At the ML-DFT (r2SCAN) level, orthorhombic MgRh₂Y₂ (space group Immm) shows a hyperbolic bandwidth of 0.000 eV.
At the ML-DFT (r2SCAN) level, monoclinic Cu₄La₃Si₂ (space group C2/m) shows a hyperbolic bandwidth of 0.000 eV.
At the ML-DFT (r2SCAN) level, Sr5Ca5CoNiAg4 (space group P-3m1) shows a hyperbolic bandwidth of 0.000 eV.
At the ML-DFT (r2SCAN) level, tetragonal S₆Ti₃V₂ (space group I4/mmm) shows a hyperbolic bandwidth of 0.001 eV.
According to ML-DFT (r2SCAN), orthorhombic Ag₅Ba₆BiFe₅Pd₄ (space group Immm) has a hyperbolic bandwidth of 0.000 eV.
At the ML-DFT (r2SCAN) level, tetragonal As₂CuSc (space group P4/nmm) shows a hyperbolic bandwidth of 0.513 eV.
According to ML-DFT (r2SCAN), orthorhombic Ca₂Gd₃In₁₆La₉Sc₆ (space group Amm2) has a hyperbolic bandwidth of 0.000 eV.
At the ML-DFT (r2SCAN) level, orthorhombic Ga₅MoRu₂ (space group Pmma) shows a hyperbolic bandwidth of 0.000 eV.
At the ML-DFT (r2SCAN) level, rhombohedral Cr₉Ga₉V₈Y₆ (space group R3) shows a hyperbolic bandwidth of 0.000 eV.
According to ML-DFT (r2SCAN), orthorhombic HfLa₆Y (space group Pmm2) has a hyperbolic bandwidth of 0.000 eV.
At the ML-DFT (r2SCAN) level, orthorhombic CrCu₉Pd₁₅Pt₃ (space group P2₁2₁2₁) shows a hyperbolic bandwidth of 0.000 eV.
At the ML-DFT (r2SCAN) level, tetragonal Al₂Ru₅Si₂V (space group P4/mbm) shows a hyperbolic bandwidth of 0.000 eV.
At the ML-r2SCAN+rVV10 level, SrP5 (space group P-6) shows a hyperbolic bandwidth of 0.490 eV.
At the ML-r2SCAN+rVV10 level, CsEuS2 (space group R-3m) shows a hyperbolic bandwidth of 0.107 eV.
According to ML-DFT (r2SCAN), TiTaNi6 (space group P-6m2) has a hyperbolic bandwidth of 0.000 eV.
At the ML-r2SCAN+rVV10 level, monoclinic S₄ScTe₄VZr₃ (space group P2/m) shows a hyperbolic bandwidth of 0.148 eV.